These calculated values have been blurred a little, so none is exact

Calculations on As on N's site next to Mn on Ga's site in wurtzite GaN [P63mc] with approximate DFT-HSE06 yield a binding energy (positive if they attract) (As_N(0) + Mn_Ga(0) → As_N–Mn_Ga(0)) of 0.46 eV.

Calculations on a Zr–Hf defect pair (Zr_La–Hf_La) in hexagonal La2O3 with approximate DFT-HSE06 yield a binding energy (positive if they attract) (Hf_La(+1) + Zr_La(+1) → Hf_La–Zr_La(+2)) of -0.08 eV.

Calculations on Ga on Al's site next to Li on Al's site in wurtzite AlN [P63mc] with approximate DFT-HSE06 yield a binding energy (positive if they attract) (Fermi level at mid-gap) of 0.05 eV.

With approximate DFT-HSE06, we obtain for a Sc–Al defect pair (Sc_Hf–Al_Zr) in monoclinic HfO4Zr [Pc, #7] (an ordered alloy) (remark: Al_Zr–Sc_Hf can rearrange into a lower defect) a binding energy (positive if they attract) (Al_Zr(-1) + Sc_Hf(-1) → Al_Zr–Sc_Hf(-2)) of -0.14 eV.